Surrogate-model predictions

* ferroelectric orthorhombic HfO2, single W atom replacing Hf immediately neighbouring Si substituting for Hf: ML-predicted HSE06 (remark: shallow levels aren't counted) ε(+4/+3) above the valence band maximum 0.17 eV